Every entry in this file is a machine-learned estimate of what the listed functional would return, not a calculated or measured result. Some random noise has been added.

If you need the relaxed work of adhesion for Al-terminated 211 MAX-type Ti₂AlC(0001) coated with silver(111), with 0.89 ML of sulfur at the boundary (remark: not checked against measurements), surrogate DFT (r2SCAN) gives 0.8 J/m².
For the binding energy (positive if they attract) (between neutral defects) for a vacancy of Se next to La on Zn's site in zinc-blende ZnSe (F-43m), the surrogate hybrid DFT (HSE06) value is about 1.2 eV.
With the surrogate r2SCAN+rVV10 functional, the work of separation after relaxation for a film of palladium(001) on CrB-type vanadium monoboride (101) with chlorine at 10.4 atoms per nm² at the interface (remark: this method has passed no lab check, and failed one on pairs that react) works out to about 0.8 J/m².
Note that the surrogate hybrid DFT (HSE06) association energy (positive means attraction) for neutral pair from neutral constituents for Br on C's site next to interstitial H in 4H-SiC (P63mc) is 0.6 eV.
The entry for the rhodium(111)/rhombohedral perovskite-type lanthanum aluminate (101̄0) boundary decorated with boron at 6.4 atoms per nm² (remark: this method failed a lab check: a work of adhesion's change between two substrates) records the surrogate r2SCAN+rVV10 work of separation as 1.85 J/m².
If surrogate hybrid DFT (HSE06) is used for a complex of As-site S and Ga-site Li in gallium arsenide, the resulting Eb (isolated defects minus complex) for neutral defects is about 2.5 eV.
The surrogate hybrid DFT (HSE06) functional places the pair binding energy (energy cost of separating the pair) for neutral pair from neutral constituents for the (Ru(Ge)–Ru(Si)) defect complex in zincblende SiGe (modeled as an ordered alloy) at 0.3 eV.
In surrogate hybrid DFT (HSE06), the binding energy for neutral defects (> 0 is attractive) associated with the C-Zn pair (C_O–Zn_Sr) in tetragonal SrTiO₃ (#140) is 0.51 eV.
If surrogate DFT (r2SCAN) is used for bismuth substituting for Si at an interface site in the zinc (hcp)/silicon(111) stack (remark: an idealized interface), the resulting bulk-to-interface segregation energy is about -1.35 eV.
For a F–Bi defect pair (F_i–Bi_O) in magnesium oxide MgO, we find the surrogate hybrid DFT (HSE06) pair binding energy for neutral defects (isolated defects minus complex) to be 1.1 eV.
Modelling a Co_In-Fᵢ pair in CuAu-I ordered InGaAs₂ (P4̄m2, tetragonal, alloy with ordered site occupancy) with surrogate hybrid DFT (HSE06), one finds that the association energy (neutral pair from neutral constituents, positive means attraction) is 0.7 eV.
The surrogate hybrid DFT (HSE06) value of the binding energy (neutral pair relative to its separate neutral parts, positive if bound) for the H_Mo substitutional defect as a nearest neighbour of sulfur substituting for Mo in monolayer molybdenum ditelluride is 1.2 eV.
Evaluating the relaxed work of adhesion for an interface holding 1.0e15 atoms/cm² of carbon between silver(001) and zirconia(101) (tetragonal zirconia type) (remark: this method failed a lab check: a work of adhesion's change between two substrates) with surrogate r2SCAN+rVV10 gives 0.7 J/m².
Density functional theory with surrogate DFT (r2SCAN) puts the interfacial segregation energy for tellurium substituting for Si at the silicon(110) face beneath a layer of vanadium disilicide (remark: an idealized interface) at -1.89 eV.
